1. Al2 Ga3 Ge3 O20 Ti2 [Cmmm]: ML-r²SCAN root-mean-square Fermi velocity 1.26 ×10⁵ m/s